Estimates for ideal, clean interfaces

hexagonal Zr₅Si₃(0001) on a trigonal Nd₂O₂Se(0001) substrate; ML-predicted r2SCAN+rVV10 (remark: this method failed a lab check: work of separation); work of separation W_sep: 1.8 J/m2
orthorhombic Ti₆Ge₅(010) on a bcc K(110) substrate; ML-predicted r2SCAN+rVV10; work of separation W_sep: 1.1 J/m2
Nb₂O₅(100)–Sr(111) interface; ML-predicted r2SCAN+rVV10 (remark: this method failed a lab check: a work of adhesion's change between two substrates); work of separation W_sep: 2 J/m2
Fm-3m Rh2P(100) on Pnma Bi2S3(100); ML-predicted r2SCAN+rVV10 (remark: this method failed a lab check: work of separation); work of separation W_sep: 2 J/m2
Li₃PO₄(110)–Cu(001) interface; ML-predicted r2SCAN+rVV10 (remark: this method failed a lab check: a work of adhesion's change between two substrates); work of separation W_sep: 0.6 J/m2
P63/mcm Nb5N6(0001) on Fd-3m YPt2(111); ML-predicted r2SCAN+rVV10; work of separation W_sep: 4 J/m2
cubic Na₂Se(111) on a hexagonal SrAs(10-10) substrate; ML-predicted r2SCAN+rVV10; work of separation W_sep: 0.6 J/m2
F-43m ZnTe(100) on R-3m LaCuO2(11-20); ML-predicted r2SCAN+rVV10; work of separation W_sep: 0.9 J/m2
B2 HoRh(110) on an orthorhombic Pb₃O₄(100) substrate; ML-predicted r2SCAN+rVV10 (remark: this method failed a lab check: work of separation); work of separation W_sep: 3.1 J/m2
tetragonal PbClF(001) on an antifluorite K₂Te(111) substrate; ML-predicted r2SCAN+rVV10; work of separation W_sep: 0.2 J/m2
delafossite CuCrO₂(1-102) on a rock-salt MgO(100) substrate; ML-predicted r2SCAN+rVV10; work of separation W_sep: 1.6 J/m2
Pm-3m HfRu(110) on P63/mmc BaAgSb(10-12); ML-predicted r2SCAN+rVV10 (remark: this method failed a lab check: work of separation); work of separation W_sep: 2 J/m2
Fm-3m Cu(100) on P63/mmc Ti(10-11); ML-predicted r2SCAN+rVV10; work of separation W_sep: 3.9 J/m2
perovskite GdScO₃(100) on an orthorhombic LaGaO₃(001) substrate; ML-predicted r2SCAN+rVV10; work of separation W_sep: 2.9 J/m2
Cmcm HfSi2(010) on Pm-3m LaSn3(100); ML-predicted r2SCAN+rVV10; work of separation W_sep: 2.5 J/m2
Pm-3m PrHg(111) on Fm-3m YH2(111); ML-predicted r2SCAN+rVV10; work of separation W_sep: 1.2 J/m2